Neural-network predictions for real and hypothetical materials:

[ML-r2SCAN with HSE06 band edges] V2C on Si(110), with segregated Pt (remark: this method failed a lab check): electron barrier = 0.64 eV
[ML-r2SCAN+rVV10 with HSE06 band edges] ZrSiTe/WSi2N4 monolayer junction (remark: this method failed a lab check): electron barrier = 1.90 eV
[ML-r2SCAN+rVV10 with HSE06 band edges] Tl(0001)/Sr-terminated SrZrO3(101) interface: electron barrier = 2.11 eV
[ML-r2SCAN+rVV10] amorphous Ga18Te26Se56 (remark: a learned potential made the glass): Young's modulus = 21.0 GPa